Er5OsGe3 in P63/mcm by ML-DFT (r2SCAN) => room-temperature resistivity 173 μΩ-cm
melt-quenched amorphous (SnO₂)₀.₅₃(GeO₂)₀.₂₇(WO₃)₀.₂ by ML-r2SCAN with HSE06's shift (remark: a learned potential made the glass; this method failed a lab check) => predicted optical gap E_opt from Tauc extrapolation 3.57 eV
CuPa₂C₂ in I4/mmm by ML-DFT (r2SCAN) => enthalpy of formation -0.37 eV atom⁻¹
Ni6SnTeSe in I4mm, (116) surface by ML-RPBE => γ_surf 0.64 J m⁻²
melt-quenched amorphous Si₀.₈B₀.₂O₀.₆₇₁N₀.₈₂ by ML-r2SCAN+rVV10 (remark: a learned potential made the glass) => E_form -1.76 eV atom⁻¹
Ti (0001)/olivine-type BeAl₂O₄ (101) interface by ML-r2SCAN+rVV10 (remark: this method failed a lab check) => ideal work of separation 2.48 J m⁻²
Fm-3m SrS(100) on I4/mmm Ba2ZrSe4(001) by ML-r2SCAN+rVV10 with HSE06 band edges => band offset VBM(SrS) − VBM(Ba₂ZrSe₄) -0.62 eV
melt-quenched amorphous In₂₅Si₁₇Te₅₈ by ML-r2SCAN with HSE06's shift (remark: a learned potential made the glass; this method failed a lab check) => predicted optical gap E_opt from Tauc extrapolation 0.99 eV